Calculated results with some random noise added

| compound | symmetry | system | method | remark | energy of the 0/-2 transition below the conduction band bottom [eV] |
|---|---|---|---|---|---|
| tetragonal SrTiO3 | I4/mcm | magnesium substituting for titanium beside a Mg_Ti substitution | approximate HSE06 | sensitive to the host's soft mode; the perfect host can distort, which the reference lacks; the host may rearrange around Mg_Ti–Mg_Ti(0); the host may rearrange around Mg_Ti–Mg_Ti(-2) | 2.81 |